| Compound | Space group | Theory | ΔE to next CB (same spin) [eV] |
|---|---|---|---|
| Ge1 Ir1 Li1 N4 | Imma | ML-DFT-r2SCAN | 0.07 |
| Cd1 Mo1 O6 Ti1 | P4₂nm | ML-r2SCAN+U | 0.05 |
| Au1 Ca7 Cu7 F48 Pd8 | P312 | ML-DFT-r2SCAN | 0.03 |
| Mo3 O15 Se4 Te2 | P3m1 | ML-DFT-r2SCAN | 0.02 |
| Bi1 Ga2 Mn1 S6 | P2₁/m | ML-r2SCAN+rVV10 | 0.06 |
| RbCoInBr6 | C2/c | ML-r2SCAN+U | 0.00 |
| Cu2 Se2 Sr1 | P3̄m1 | ML-DFT-r2SCAN | 0.69 |
| CoPtGa2O6 | Pbcn | ML-r2SCAN+U | 0.04 |
| Be2 Ce1 Cs1 H8 | R3̄m | ML-DFT-r2SCAN | 0.03 |
| Cu1 F2 O8 P2 Zn2 | P1 | ML-r2SCAN+U | 2.65 |
| Cl4 Cs1 Li1 Mn1 | P2₁/m | ML-r2SCAN+U+rVV10 | 0.04 |
| KSrCoCl5 | C2/c | ML-r2SCAN+U+rVV10 | 0.01 |